1. Ba0.5Sr0.5Ti0.5Ge0.5O3/NaNbO3 heterostructure (substrate: GdScO3(001)): an ML model of a dielectric-dependent hybrid+SOC (remark: this method failed a lab check) electron barrier from the first layer into the second -1.3 eV
2. Ag0.5K0.5NbO3/SrZrO3 heterostructure (substrate: NdScO3(001)): an ML model of a dielectric-dependent hybrid+SOC (remark: this method failed a lab check) electron barrier from the first layer into the second 2.4 eV
3. KTaO3/YIn0.5Sc0.5O3 heterostructure (substrate: SrHf0.75Ti0.25O3(001)): an ML model of a dielectric-dependent hybrid+SOC (remark: this method failed a lab check) electron barrier from the first layer into the second 2.6 eV
4. SrTiO3/YIn0.5Ga0.5O3 heterostructure (substrate: K0.5Ag0.5NbO3(001)): an ML model of a dielectric-dependent hybrid+SOC (remark: this method failed a lab check) electron barrier from the first layer into the second 1.5 eV
5. SrGe0.75Hf0.25O3/BiGaO3 heterostructure (substrate: AgNb0.75Sb0.25O3(001)): an ML model of a dielectric-dependent hybrid+SOC (remark: this method failed a lab check) electron barrier from the first layer into the second -0.3 eV
6. β-In0.5Ga1.5O3/β-Al0.25Ga1.75O3 on β-Al0.25Ga1.75O3(001): an ML model of a dielectric-dependent hybrid+SOC (remark: this method failed a lab check) electron barrier from the first layer into the second 0.6 eV
7. La0.5Bi0.5Al0.25Sc0.75O3/SrSnO3 heterostructure (substrate: KTaO3(001)): an ML model of a dielectric-dependent hybrid+SOC (remark: this method failed a lab check) electron barrier from the first layer into the second -0.8 eV
8. β-Al0.5In0.5GaO3/β-Al0.75In0.25GaO3 on β-Al0.5Ga1.5O3(−201): an ML model of a dielectric-dependent hybrid+SOC (remark: this method failed a lab check) electron barrier from the first layer into the second 0.5 eV
9. Ba0.5Ca0.5Zr0.75Ge0.25O3/LaScO3 on KTaO3(001): an ML model of a dielectric-dependent hybrid+SOC (remark: this method failed a lab check) electron barrier from the first layer into the second 0.9 eV
10. CaSnO3/LaScO3 on PbSnO3(001): an ML model of a dielectric-dependent hybrid+SOC (remark: this method failed a lab check) electron barrier from the first layer into the second 2.3 eV
11. CaHfO3/Ba0.5Sr0.5Hf0.5Ge0.5O3 heterostructure (substrate: Ba0.5Ca0.5Sn0.75Ti0.25O3(001)): an ML model of a dielectric-dependent hybrid+SOC (remark: this method failed a lab check) electron barrier from the first layer into the second 0.0 eV
12. Sr0.5Pb0.5Zr0.25Hf0.75O3/LaYO3 heterostructure (substrate: BaSnO3(001)): an ML model of a dielectric-dependent hybrid+SOC (remark: this method failed a lab check) electron barrier from the first layer into the second 2.0 eV
13. β-Ga1.5Al0.5O3/β-Lu2O3 heterostructure (substrate: β-Al0.25Ga1.75O3(010)): an ML model of a dielectric-dependent hybrid+SOC (remark: this method failed a lab check) electron barrier from the first layer into the second 1.2 eV
14. SrSnO3/SrHfO3 heterostructure (substrate: LaAl0.25Sc0.75O3(001)): an ML model of a dielectric-dependent hybrid+SOC (remark: this method failed a lab check) electron barrier from the first layer into the second 2.1 eV
15. β-AlGaO3/β-In0.5Al0.5GaO3 heterostructure (substrate: β-Ga2O3(−201)): an ML model of a dielectric-dependent hybrid+SOC (remark: this method failed a lab check) electron barrier from the first layer into the second -0.7 eV
16. PbGeO3/NaSbO3 heterostructure (substrate: Ba0.5Pb0.5TiO3(001)): an ML model of a dielectric-dependent hybrid+SOC (remark: this method failed a lab check) electron barrier from the first layer into the second 0.7 eV